ML-r2SCAN meta-GGA predicts that Y2Ni2CAs2 in C2/m has a plasma frequency of 3.27 eV.